{"formula": "tetragonal Tb2O2Te(101)/tetragonal LiOH(001) interface", "xc": "ML-r2SCAN+rVV10 with HSE06 band edges", "remark": "4f levels left out", "VBM of Tb2O2Te relative to LiOH [eV]": 4.17}